1. Re₃Ta on an amorphous Al₂O₃ substrate: ML-r²SCAN (remark: a learned potential made the glass; this method failed a lab check) effective workfunction Φ_eff 4.09 eV